Machine-learning estimates, not calculations

W(110)–PtSi(011) interface by surrogate r2SCAN+rVV10 (remark: this method has passed no lab check, and failed one on pairs that react) → W_sep 3.83 J m-2
Ta3AlC2(0001)/ZrB12(100) by surrogate r2SCAN+rVV10 → W_sep 4.93 J m-2